Surrogate-model predictions

{"formula": "I4/mmm In(101) on Cmcm ScGe2(021)", "xc": "ML-r²SCAN+rVV10", "W_sep [J/m^2]": 1.31}
{"formula": "ErNiSb (110) [F-43m] covered by TaTe2 (20-1) [C2/m]", "xc": "ML-r²SCAN+rVV10", "remark": "this method failed a lab check: work of separation", "W_sep [J/m^2]": 1.03}
{"formula": "Y2C (10-14) [R-3m] covered by Hf5Te4 (110) [I4/m]", "xc": "ML-r²SCAN+rVV10", "W_sep [J/m^2]": 2.08}
{"formula": "ScNiBi (110) [F-43m] covered by LaCd (110) [Pm-3m]", "xc": "ML-r²SCAN+rVV10", "remark": "this method failed a lab check: work of separation", "W_sep [J/m^2]": 1.93}
{"formula": "TiNb3O6 (10-11) [R-3] covered by Cu2SiSe3 (010) [Cc]", "xc": "ML-r²SCAN+rVV10", "W_sep [J/m^2]": 1.23}
{"formula": "WC (11-20) [P-6m2] covered by Nd (0001) [P6_3/mmc]", "xc": "ML-r²SCAN+rVV10", "W_sep [J/m^2]": 3.42}
{"formula": "Al2O3 (0001) [R-3c] covered by GaS (0001) [P6_3/mmc]", "xc": "ML-r²SCAN+rVV10", "W_sep [J/m^2]": 0.37}
{"formula": "P63/mmc TiSe(10-10) on F-43m BAs(100)", "xc": "ML-r²SCAN+rVV10", "remark": "this method failed a lab check: work of separation", "W_sep [J/m^2]": 1.34}